Within ML-r2SCAN with HSE06's shift, glassy Ti0.93Ge0.07 (remark: a learned potential made the glass; this method failed a lab check) is found to have an estimated E_Tauc of 2.8 eV.
Within ML-r2SCAN+rVV10, monolayer MoSSe (Se side down) on Mg(10-10) is found to have an unrelaxed work of separation W_sep of 0.5 J/m2.
Within ML-r²SCAN, aluminum arsenide (001) with a Sc5Si3 overlayer is found to have an interface energy of 0.0 J/m2.
A Co-on-Zr substitution (CoZr) in alpha-zirconium tungstate was studied in ML-r2SCAN with HSE06 band edges (remark: further charges may be stable), where its (0/+) charge transition level above the VBM equals 1.2 eV.
Within ML-r²SCAN, triclinic ZnTaO3F (P-1, #2) (absolute temperature 300 K) is found to have an isotopically pure κph of 3.1 W/(m K).
Within ML-r²SCAN, the (100) surface plane of monoclinic scandium rhenium oxide (Sc5Re2O12) (C2/m, #12) is found to have a surface energy per unit area of 1.5 J/m2.
Within ML-HSE, the (0001) rhombohedral AgV(SeO4)2 surface (R-3, #148) (from the bulk band edges) is found to have an ionization potential of 7.1 eV.
Within ML-HSE, monoclinic CsRbSi2O5 (P2_1, #4) is found to have an estimated band gap of 6.0 eV.